Rough figures, taken from calculations and perturbed at random.

The predicted migration barrier (within the (0 0 1) plane) for Ge hopping between interstitial positions in GaN (2+ charge state), using approximate r2SCAN meta-GGA, is about 0.69 eV.
Question: For Pd hopping between interstitial positions in corundum Al2O3 (R-3c, No. 167, neutral charge state), what is the migration barrier (within the (0 0 1) plane) in approximate HSE06 hybrid DFT? Answer: about 1.3 eV.
System: Au hopping between interstitial positions in orthorhombic Si2N2O (Cmc21, No. 36, 1- charge state); functional: approximate r2SCAN meta-GGA; migration barrier (along [0 0 1]): about 1.09 eV.
Note that the approximate HSE06 hybrid DFT migration barrier (in all three dimensions) for Br hopping between interstitial positions in rhombohedral YOF (R-3m, No. 166, 1+ charge state) is 1.43 eV.
The approximate r2SCAN meta-GGA value of the migration barrier (along [0 0 1]) for Pd hopping between interstitial positions in β-Si3N4 (P63/m, No. 176, neutral charge state) is 0.20 eV.
With approximate r2SCAN meta-GGA, the migration barrier (in all three dimensions) for W hopping between interstitial positions in 3C-SiC (F-43m, No. 216, 1+ charge state, unpaired electrons: 1) is about 1.02 eV.
For diffusion of In-site Sn via In vacancies in InP (2- charge state), the migration barrier (in all three dimensions) expected from approximate HSE06 hybrid DFT is about 2.5 eV.
In this work, the migration barrier (in all three dimensions) for diffusion of In-site B via In vacancies in InP (3- charge state) at the approximate r2SCAN meta-GGA level is about 2.60 eV.
Evaluating the migration barrier (along [0 0 1]) for Cu hopping between interstitial positions in rutile GeO2 (P42/mnm, No. 136, 1+ charge state) with approximate r2SCAN meta-GGA gives about 0.04 eV.
